ML estimates for possibly hypothetical materials (not first-principles results)

We ran ML-r²SCAN+rVV10 with HSE06 band edges on the I4_1/a ZrGeO4(001)/Fm-3m KCl(100) heterointerface and found that its valence band offset (ZrGeO4 relative to KCl) is -0.6 eV.